- YH2 on c-BN(001): ML-r2SCAN with HSE06 band edges (remark: this method failed a lab check) electron barrier 3.0 eV
- cubic ScSnTa6 [Pm-3]: ML-r2SCAN meta-GGA plasma frequency 3.7 eV
- tetragonal Co2Ir4Mg6Ta [P4/mmm]: ML-r2SCAN meta-GGA formation energy -0.3 eV per atom
- (110) tetragonal O4RhV surface [I4_1md], from the bulk band edges: ML-r2SCAN meta-GGA ionization potential 6.5 eV